| formula | symmetry | functional | estimated band gap [eV] |
|---|---|---|---|
| Rb₃Sc₃NpSe₈ | R3̄m | ML-r²SCAN+rVV10 | 1.19 |
| Mn3Al9Sn4Au8 | P4mm | ML-r²SCAN | 0.00 |